# Neural-network predictions for real and hypothetical materials (not first-principles results)

- stack with a mixed oxide of magnesium (75%) and lithium (25%) between amorphous SiO2 and amorphous HfO2: ML-r2SCAN (remark: a learned potential made the glass; this method failed a lab check; the HfO2 is largely crystalline) shift in threshold voltage -0.532 V